Properties predicted by machine learning for possibly hypothetical materials (not first-principles results)

[ML-r²SCAN] SrIrSn (P4/nmm): magnetic moment = 0.001 μB per atom